Predictions of a model fitted to DFT for real and hypothetical materials (not simulated directly)

We ran ML-r2SCAN on the (01$\bar{1}$2) face of Fe$_6$Pt$_2$C (P$\bar{3}$m1, #164) and found that its surface energy γ is 2.05 J/m^2.
When the (1 3 0) face of Na$_2$InAs (Cmcm, #63) is calculated with ML-r2SCAN, the ionization potential (IP) is 3.25 eV.
When NaNbS2 (P63/mmc) (at 300 K) is calculated with ML-r2SCAN, the isotopically pure lattice thermal conductivity is 14.5 W/(m·K).
When amorphous Ge$_{0.21}$Sb$_{0.31}$Te$_{0.14}$Se$_{0.34}$ is calculated with an ML model of a learned potential, the mass density is 5.28 g/cm3.
We ran ML-r2SCAN on CaAsW$_4$Se$_2$O$_{12}$ (C2/m, #12) (remark: without LO-TO splitting) and found that its top zone-centre optical mode is 860 cm⁻¹.
We ran an ML model of a dielectric-dependent hybrid + SOC on LaGaO3/AgTa0.25Sb0.75O3 on Ca0.5Pb0.5Zr0.75Ti0.25O3(001) (remark: this method failed a lab check) and found that its valence band offset of LaGaO$_3$ with respect to AgTa$_{0.25}$Sb$_{0.75}$O$_3$ is -0.49 eV.
We ran ML-r2SCAN on a neutral Ni vacancy (V$_\text{Ni}$) in Li$_2$Ni$_3$Se$_2$O$_6$ (Imm2, #44) (Ni-rich limit) and found that its E$_f$ is 1.47 eV.
We ran ML-r2SCAN+rVV10 on amorphous Si$_{0.63}$La$_{0.31}$Zr$_{0.06}$O$_{1.845}$ (remark: a learned potential made the glass) and found that its modulus of elasticity in tension is 73 GPa.
We ran ML-r2SCAN+rVV10 on AcI2Cl (Cmcm) and found that its predicted energy band gap is 3.44 eV.
We ran ML-r2SCAN+D3 on amorphous Sb9Si20As7S64 (remark: a learned potential made the glass) and found that its predicted band gap E$_g$ excluding band-tail states is 2.46 eV.
We ran ML-r2SCAN+rVV10 with HSE06 band edges on Immm CsS(011) on R-3m Ca2PI(0001) and found that its valence band offset of CsS with respect to Ca$_2$PI is 1.32 eV.
We ran ML-r2SCAN on YRuFeAs$_2$ (I$\bar{4}$m2, #119) and found that its bulk modulus B$_0$ is 112 GPa.